Estimated by a model fitted to DFT

a Sr2NI(10-14)/Li3Sb(111) junction was studied in ML-predicted r2SCAN+rVV10, where its work of separation equals 0.81 J/m².
a Li2S(110)/BaSnO3(100) junction was studied in ML-predicted r2SCAN+rVV10, where its work of separation equals 0.97 J/m².
an YPt3(110)/CoGe(100) junction was studied in ML-predicted r2SCAN+rVV10, where its work of separation equals 3.53 J/m².
Within ML-predicted r2SCAN+rVV10, a Cr2AlC(10-10)/BaNbO3(110) junction is found to have a work of separation of 1.53 J/m².
P4/nmm PaAs2(001) on I4/mmm In(001) was studied in ML-predicted r2SCAN+rVV10, where its work of separation equals 0.82 J/m².
Within ML-predicted r2SCAN+rVV10, P-62m TaN(10-11) on Pbcn BiVO4(010) (remark: this method failed a lab check: work of separation) is found to have a work of separation of 1.8 J/m².
Within ML-predicted r2SCAN+rVV10, a Fe3C(010)/OsP2(010) junction (remark: this method failed a lab check: work of separation) is found to have a work of separation of 3.83 J/m².
I41/amd Mo2N(001) on I-4 Cu2ZnGeTe4(001) was studied in ML-predicted r2SCAN+rVV10 (remark: this method failed a lab check: work of separation), where its work of separation equals 2.04 J/m².
Within ML-predicted r2SCAN+rVV10, a Rb2PtCl6(111)/Pd3P2S8(0001) junction is found to have a work of separation of 0.12 J/m².
a Ni5Ge3(100)/Mo2GaC(10-10) junction was studied in ML-predicted r2SCAN+rVV10, where its work of separation equals 2.67 J/m².
a Ti2N(111)/HfTe2(0001) junction was studied in ML-predicted r2SCAN+rVV10, where its work of separation equals 1.51 J/m².
antifluorite-type Na2O(110) with a Pb(111) overlayer was studied in ML-predicted r2SCAN+rVV10 (remark: this method failed a lab check: a work of adhesion's change between two substrates), where its work of separation equals 0.82 J/m².
Within ML-predicted r2SCAN+rVV10, a Ti3Se4(11-20)/PdGa(100) junction is found to have a work of separation of 0.75 J/m².
a Dy(10-10)/MgS(100) junction was studied in ML-predicted r2SCAN+rVV10 (remark: this method failed a lab check: work of separation), where its work of separation equals 1.03 J/m².
Pm-3m ScAl3(110) on Fm-3m Ca(110) was studied in ML-predicted r2SCAN+rVV10, where its work of separation equals 1.75 J/m².
a Ti2GaC(0001)/SrTl(111) junction was studied in ML-predicted r2SCAN+rVV10, where its work of separation equals 2.39 J/m².